Estimates, from a fitted model

ML-estimated lattice parameter [Å]:
Cu2Zn3 (P63/mmc, hexagonal) 5.817
HoRhMg5 (P4/mmm, tetragonal) 6.59
Tb3ErSb5 (P63/mcm, hexagonal) 8.92
CsMgMnF6 (Fd-3m, cubic) 9.80
BaPbSn (P63/mmc) 5.043
VGa3 (I4/mmm, tetragonal) 4.067
CeNi4Co (F-43m, cubic) 5.208
InCd5AlSe8 (F-43m) 7.22
AuMn6Ge4 (R-3m, rhombohedral) 5.178
La4S3 (I-43d) 7.61
Rb4CdAs2 (R-3m, rhombohedral) 5.998
Li4H4Pd (I4/m) 6.56
Sr3Zr3Fe2O12 (Ia-3d, cubic) 11.07
EuSc2BrO4 (P4/mmm, tetragonal) 4.086
SrBaIrH6 (F-43m, cubic) 7.61
NdPd3B2 (P6/mmm) 5.330
Ba0.95Ca0.05Mg2H8Os (P42/mmc, tetragonal) 4.920
V0.9Al0.1 (Im-3m, cubic) 7.28
Sr0.2Ca0.8SiI6 (R-3m, rhombohedral) 9.23
Mn2.7Zn0.3SnN0.76 (Pm-3m, cubic) 4.403
LaGeSb (F-43m, cubic) 5.336
Ce3Si5 (P6/mmm, hexagonal) 5.228
CaPbF4 (I4/mcm, tetragonal) 5.112
Ga6B5O15F3 (P63/m) 6.63
BaFe1.9Mo0.1As2 (I4/mmm, tetragonal) 3.964
SmMn2In1.2Ge0.8 (I4/mmm, tetragonal) 4.889
Al8EuRh4 (I4/mmm, tetragonal) 9.21
Sr4NbIr3O12 (R-3m) 5.598
Na2CoSnS4 (I-42m, tetragonal) 6.65
KCu3Cr4O12 (Im-3, cubic) 7.30
Rb4SrTe3O12 (Im-3m, cubic) 7.52
Ge2Mo2C (P-3m1, trigonal) 3.462